Estimated by a model fitted to DFT

Task: estimate the ML-DFT-HSE06 result for a pair made of boron at the silicon position and the beryllium interstitial (B_{Si}–Be_{i}) in beta-silicon nitride (P6_3/m).
Answer: pair binding energy for neutral defects (isolated defects minus complex) 3.66 eV

Q: What does ML-DFT-HSE06 give for a pair made of molybdenum at the gallium position and phosphorus at the oxygen position (Mo_{Ga}–P_{O}) in beta-gallium oxide?
A: The pair binding energy for EF at the CBM (isolated defects minus complex) is 0.33 eV.